Learned estimates of DFT results (not first-principles results)

Q: What does ML-r2SCAN give for Al3CuTh (P4/mbm, No. 127)?
A: The intrinsic resistivity at 300 K is 23.8 μΩ cm.

Q: What does ML-r2SCAN give for Ba2Ho6NO3 (R3m)?
A: The intrinsic resistivity at 300 K is 80 μΩ cm.

Q: What does ML-PBEsol give for Rh2YB (Cmcm, No. 63)?
A: The intrinsic resistivity at 300 K is 30.1 μΩ cm.

Q: What does ML-r2SCAN give for IrZrSi (Pnma, No. 62)?
A: The intrinsic resistivity at 300 K is 76 μΩ cm.

Task: estimate the ML-r2SCAN result for Al7Ag4Y3 (C2/m, No. 12).
Answer: intrinsic resistivity at 300 K 30.7 μΩ cm

Q: What does ML-r2SCAN give for Al8Cu4Tb (I4/mmm, No. 139)?
A: The intrinsic resistivity at 300 K is 13.2 μΩ cm.

Q: What does ML-r2SCAN give for La2Tl (I4/mcm)?
A: The intrinsic resistivity at 300 K is 106 μΩ cm.

Task: estimate the ML-r2SCAN result for Zr21Ti7GeIr7 (P-6m2, No. 187).
Answer: intrinsic resistivity at 300 K 210 μΩ cm

Q: What does ML-r2SCAN give for YRu12 (Cmmm)?
A: The intrinsic resistivity at 300 K is 45.0 μΩ cm.

Q: What does ML-r2SCAN give for Ti3O (P6_322, No. 182)?
A: The intrinsic resistivity at 300 K is 89 μΩ cm.

Q: What does ML-r2SCAN give for GaVHfC (P-4, No. 81)?
A: The intrinsic resistivity at 300 K is 46.4 μΩ cm.

Q: What does ML-PBEsol give for Pd3Ir3Zn4 (R-3m, No. 166)?
A: The intrinsic resistivity at 300 K is 13.6 μΩ cm.

Task: estimate the ML-r2SCAN result for Al4Be16Pd3Pt (P-43m, No. 215).
Answer: intrinsic resistivity at 300 K 19.7 μΩ cm

Task: estimate the ML-PBEsol result for Mo3SnAg2Li10 (I4mm, No. 107).
Answer: intrinsic resistivity at 300 K 30.9 μΩ cm

Task: estimate the ML-r2SCAN result for Ti6As2BC6 (R-3m).
Answer: intrinsic resistivity at 300 K 22.9 μΩ cm

Q: What does ML-PBEsol + spin-orbit coupling give for MoZrSi (P4/nmm, No. 129)?
A: The intrinsic resistivity at 300 K is 26.3 μΩ cm.

Task: estimate the ML-r2SCAN result for InCo2Mg (Fm-3m, No. 225).
Answer: intrinsic resistivity at 300 K 14.5 μΩ cm

Task: estimate the ML-PBEsol + spin-orbit coupling result for AlTi11N4 (C2/m, No. 12).
Answer: intrinsic resistivity at 300 K 90 μΩ cm

Q: What does ML-r2SCAN give for AlTa2N (P6_3/mmc, No. 194)?
A: The intrinsic resistivity at 300 K is 19.8 μΩ cm.

Q: What does ML-PBEsol give for Ba2Zr5B8Rh10 (P4mm, No. 99)?
A: The intrinsic resistivity at 300 K is 27.8 μΩ cm.

Q: What does ML-r2SCAN give for V2Ge4Sb8Mo (P-6m2)?
A: The intrinsic resistivity at 300 K is 79 μΩ cm.

Q: What does ML-r2SCAN give for TlHf3C (Pm-3m, No. 221)?
A: The intrinsic resistivity at 300 K is 48 μΩ cm.

Q: What does ML-PBEsol give for Ga7Au4Y3 (C2/m, No. 12)?
A: The intrinsic resistivity at 300 K is 35.3 μΩ cm.

Task: estimate the ML-r2SCAN result for Sr3MgTi12N8 (Pmmm).
Answer: intrinsic resistivity at 300 K 48 μΩ cm

Task: estimate the ML-PBEsol result for Zn3TiZr2 (Cm, No. 8).
Answer: intrinsic resistivity at 300 K 74 μΩ cm

Task: estimate the ML-r2SCAN result for SnCaGe (Cmcm, No. 63).
Answer: intrinsic resistivity at 300 K 29.6 μΩ cm

Task: estimate the ML-PBEsol result for V8Sb7TePd7Pt (R-3m, No. 166).
Answer: intrinsic resistivity at 300 K 142 μΩ cm

Q: What does ML-PBEsol give for InHfPd2 (Fm-3m, No. 225)?
A: The intrinsic resistivity at 300 K is 50 μΩ cm.

Q: What does ML-r2SCAN give for Ta2CrB6 (P-3m1, No. 164)?
A: The intrinsic resistivity at 300 K is 16.2 μΩ cm.

Task: estimate the ML-r2SCAN result for Mg2Ni3Al (R-3m).
Answer: intrinsic resistivity at 300 K 10.2 μΩ cm

Q: What does ML-PBEsol give for In3TiSmGe3 (I4/mmm, No. 139)?
A: The intrinsic resistivity at 300 K is 35.8 μΩ cm.

Q: What does ML-r2SCAN give for La6Ti10Si3Ru2N15 (Cm, No. 8)?
A: The intrinsic resistivity at 300 K is 110 μΩ cm.